Surrogate-model predictions

{"formula": "orthorhombic FeB (110)/orthorhombic CaAg (010)", "xc": "surrogate r2SCAN+rVV10", "work of separation [J/m²]": 1.84}
{"formula": "fcc Cu (110)/hexagonal HfB2 (10-11)", "xc": "surrogate r2SCAN+rVV10", "work of separation [J/m²]": 3.41}
{"formula": "CoAl(110) on Ti-ended Ti3SiC2(0001) (312 MAX structure)", "xc": "surrogate r2SCAN+rVV10", "remark": "this method has passed no lab check, and failed one on pairs that react", "work of separation [J/m²]": 4.67}
{"formula": "rhombohedral Pd20Te7 (01-12)/cubic Ge (100)", "xc": "surrogate r2SCAN+rVV10", "remark": "this method failed a lab check: work of separation", "work of separation [J/m²]": 2.04}
{"formula": "rhombohedral KPrO2 (0001)/cubic ZnS (111)B", "xc": "surrogate r2SCAN+rVV10", "work of separation [J/m²]": 0.84}
{"formula": "tetragonal TiGa3 (101)/hexagonal Nb5N6 (10-12)", "xc": "surrogate r2SCAN+rVV10", "work of separation [J/m²]": 2.87}
{"formula": "monoclinic Sc2Si2O7 (110)/B1 KF (100)", "xc": "surrogate r2SCAN+rVV10", "work of separation [J/m²]": 0.66}
{"formula": "monoclinic Pd5B2 (100)/cubic LaRh2 (110)", "xc": "surrogate r2SCAN+rVV10", "work of separation [J/m²]": 3.39}
{"formula": "P4/mmm NbIr(100) on R-3m Ba2PCl(01-12)", "xc": "surrogate r2SCAN+rVV10", "remark": "this method failed a lab check: work of separation", "work of separation [J/m²]": 1.47}
{"formula": "anti-ThCr2Si2-type Gd2BiO2 (001)/tetragonal Y2BiO2 (103)", "xc": "surrogate r2SCAN+rVV10", "work of separation [J/m²]": 1.77}
{"formula": "face-centered cubic Pt (100)/body-centered cubic Ta (110)", "xc": "surrogate r2SCAN+rVV10", "work of separation [J/m²]": 6.78}
{"formula": "orthorhombic RuB2 (001)/cubic FeRh (110)", "xc": "surrogate r2SCAN+rVV10", "work of separation [J/m²]": 3.91}
{"formula": "cubic ScPt3 (100)/orthorhombic Pb2OClF (010)", "xc": "surrogate r2SCAN+rVV10", "remark": "this method failed a lab check: work of separation", "work of separation [J/m²]": 0.9}
{"formula": "hexagonal TaS2 (0001)/tetragonal TaAs (001)", "xc": "surrogate r2SCAN+rVV10", "work of separation [J/m²]": 2.78}
{"formula": "tetragonal CdGeAs2 (101)/cubic CdS (110)", "xc": "surrogate r2SCAN+rVV10", "work of separation [J/m²]": 0.66}
{"formula": "orthorhombic TiSi (001)/CsCl-type VTc (111)", "xc": "surrogate r2SCAN+rVV10", "work of separation [J/m²]": 4.08}